Estimates, from a fitted model

compound | ML-estimated bandgap [eV]
Li0.33Na0.67AsSe2, 1.68
KLuCdTe<sub>3</sub>, 1.78
Lu2CrO6, 2.29
CsCd<sub>3</sub>I<sub>7</sub>, 3.16
RbNb<sub>3</sub>Hg<sub>2</sub>O<sub>10</sub>, 3.18
Sr<sub>3</sub>CuSb<sub>2</sub>O<sub>9</sub>, 2.73
SbCl8Br3 [P-1], 2.10
Hf<sub>2</sub>Sr<sub>6</sub>N<sub>6</sub>O, 1.96
CsCdAsSe<sub>2.91</sub>Te<sub>0.09</sub>, 1.92
Lu<sub>0.54</sub>Pr<sub>0.46</sub>VO<sub>4</sub>, 3.43
Cu1.5H1.5NPd0.175 [Pm-3m], 2.09
K<sub>4</sub>FeO<sub>3</sub>, 1.98
rhombohedral Na₀.₁₆Cs₀.₈₄ErO₂ [R3̄m, rhombohedral], 5.05
ordered K<sub>0.5</sub>Rb<sub>0.5</sub>InSe<sub>4</sub>, 2.03
Ba<sub>3</sub>Sc<sub>2</sub>Cl<sub>2</sub>O<sub>5</sub>, 5.11
K3Ga0.1In0.9P2, 1.34
LiNiPS<sub>4</sub>, 1.82
Al<sub>0.61</sub>In<sub>0.39</sub>N, 3.27
Mg2TaYO6 [P21/c], 4.84
Ti<sub>0.3</sub>V<sub>1.7</sub>O<sub>3</sub>, 0.22
Al<sub>0.96</sub>Mn<sub>0.04</sub>N, 5.10
GdZnInS4, 2.77
MgSb2Se4, 1.03
Ga<sub>2</sub>GeSrSe<sub>6</sub>, 2.31